None of the values below was calculated or measured; each is a machine-learned estimate of what the named method would yield. Some random noise has been added.

For a system consisting of the Ni3Ge (Cu3Au type)/Si(110) heterointerface hosting substitutional Al on the Si site (remark: an idealized interface), the ML-estimated r2SCAN solute segregation energy (energy with the dopant at its preferred interface site less that with it in the semiconductor) is about -1.0 eV.
Note on Sb substituting for Mo and an added Ru atom on top of the layer on neighbouring sites in monolayer MoTe2: binding energy (neutral pair relative to its separate neutral parts, positive if bound) with ML-estimated HSE06 is 2.6 eV.
The ML-estimated r2SCAN+rVV10 functional places the interfacial work of separation for a layer of Ga(010) on a substrate of WSi-ended W5Si3-type W5Si3(110) with O at 0.57 monolayer coverage sandwiched between them (remark: this method has passed no lab check, and failed one on pairs that react) at 2.5 J/m2.
If ML-estimated r2SCAN is used for P on the Si sublattice located at the SiGe(001)/LuSi boundary (remark: an idealized interface), the resulting interface segregation energy (referenced to the dopant inside the semiconductor, negative if the best interface site attracts it) is -0.3 eV.
The entry for Pd(111) bonded to RuO2(110) (rutile structure) with S at 11.5 atoms per nm² in between (remark: this method has passed no lab check, and failed one on pairs that react) records the ML-estimated r2SCAN+rVV10 relaxed adhesion energy (work per area to split the interface, minimized over which surface keeps the impurity) as about 0.84 J/m².
Note on the 1NN complex of Ag occupying one Ge site with an extra Co atom between lattice sites in SiGe, ordered as zinc blende (the real alloy is random): pair binding energy (energy of the isolated neutral defects minus that of the neutral pair) with ML-estimated HSE06 is about 1.6 eV.
The predicted pair binding energy (neutral charge states, negative if unbound) for the C-on-Hf substitution as a nearest neighbour of a single Ru interstitial in polar orthorhombic HfO2, using ML-estimated HSE06, is 3.42 eV.
The entry for F at an interstitial site at the interface of Ge(001) with an overlayer of ScPt3 (remark: an idealized interface) records the ML-estimated r2SCAN dopant segregation energy (positive if the dopant prefers the semiconductor interior to every interface site) as about -0.5 eV.
For a single Mo interstitial and Hf on a host lattice site side by side in germanium, we find the ML-estimated HSE06 neutral-pair binding energy to be 1.7 eV.
Method: ML-estimated r2SCAN; property: interfacial segregation energy; structure: Os (hcp) on Ge(001) with a single Al interstitial at the interface (remark: an idealized interface); value: about -3.4 eV.
The ML-estimated HSE06 data give the defect-pair binding energy (all species neutral, positive for attraction) for one Si atom in place of a host Al atom in the first coordination shell of the Mo_Al substitutional defect in α-Al2O3 as about 0.9 eV.
This section concerns the interface between Cu(111) and Sr-ended orthorhombic perovskite-type SrZrO3(101) containing B at an areal density of 3.0 nm^-2 (remark: not checked against measurements), whose work of separation (relaxed separated slabs minus the joined interface, per unit area, with the impurity on its preferred side) in ML-estimated r2SCAN is 1.7 J/m2.
This section concerns a pair of adjacent defects in SiGe, ordered as zinc blende (the real alloy is random) comprising the Ta interstitial and interstitial vanadium (remark: all defects neutral), whose defect-defect binding energy in ML-estimated HSE06 is 0.86 eV.
